Predictions of a model fitted to DFT (not simulated directly)

Task: estimate the ML-DFT-r2SCAN result for MoZr$_4$ (No. 2).
Answer: transverse contraction ratio 0.335

Q: What does ML-r²SCAN+rVV10 give for As$_2$F$_8$Ni (No. 74)?
A: The ΔE(VB1–VB2) is 0.122 eV.

Q: What does ML-DFT-r2SCAN give for Fe$_2$GeHf$_4$Ni$_7$V$_{10}$ (No. 12)?
A: The position of the reflectivity dip is 468 nm.

Q: What does ML-DFT-r2SCAN give for CoPTe (Pca21)?
A: The C13 is 48 GPa.

Task: estimate the ML-r²SCAN+rVV10 result for non-crystalline 83SiO$_2$–14GeO$_2$–3TiO$_2$ (mol%) (remark: a learned potential made the glass).
Answer: average bond length 1.638 angstrom

Q: What does ML-r²SCAN+U give for CsCeNb2O7 (P4/mmm) (at 300 K)?
A: The frequency ω at which the normalized cumulative κ$_L$ reaches 90% is 323 1/cm.

Q: What does ML-DFT-r2SCAN give for Li$_2$NbSc$_2$TiZn$_4$ (No. 164)?
A: The transverse contraction ratio is 0.266.

Q: What does ML-DFT-r2SCAN give for AuCa$_2$Cu$_3$Ge$_4$ (No. 115)?
A: The C44 is 29.6 GPa.